Zr3NH4 [R-3m, no. 166]; ML-PBEsol; bulk modulus 173 GPa
Y2Al4Ga3Ru5 [I4mm]; ML-r2SCAN; formation enthalpy -0.6 eV atom⁻¹
BaMg on amorphous HfO2 with 7 O/nm² between them; ML-r2SCAN (remark: a learned potential made the glass; this method failed a lab check); effective work function of the metal on the dielectric 3.3 eV
CaFe2PN [Cmcm, no. 63]; ML-r2SCAN (remark: without LO-TO splitting); highest optical phonon frequency at Γ 719 1/cm